At the ML-HSE06 + spin-orbit coupling level, Al0.875Ga0.125As/In0.1875Al0.0625Ga0.75As0.75Sb0.25 on GaAs(110) (remark: this method failed a lab check) shows a VBM of Al0.875Ga0.125As relative to In0.1875Al0.0625Ga0.75As0.75Sb0.25 of -0.97 eV.
According to ML-r2SCAN on a learned potential's paths, Pt vacancy (V_Pt) diffusion in Co-Ni-Pt compound Co3Ni2Pt (Cmmm) (path: the easiest) has a migration energy of 1.82 eV.
According to ML-r2SCAN+U, Mg4Ca5Te3O18 (C2/c) has an E_f of -2.55 eV/atom.
According to ML-r2SCAN meta-GGA, Ba deposited on Ga2AsP(001) has an interfacial energy σ of -2.03 J/m2.
At the ML-r2SCAN meta-GGA level, amorphous Fe49Co22Sr29 (remark: a learned potential made the glass) shows a ρ of 5.20 g cm⁻³.
According to an ML model of the study of adsorption in HSE06 (starting from r2SCAN's structures), the (11-20) surface of Ti3C2Cl (P-3m1) has an E_ads of CH3 (HSE06) of -0.14 eV.
At the ML-r2SCAN with hybrid band edges level, the ML MoS2–amorphous Hf0.7Y0.3O1.85 interface (remark: a learned potential made the glass; this method failed a lab check) shows a CBM of Hf0.7Y0.3O1.85 relative to MoS2 of 2.80 eV.
At the ML-r2SCAN meta-GGA level, WGeRu2 (Fm-3m) shows a plasma energy ħω_p of 3.59 eV.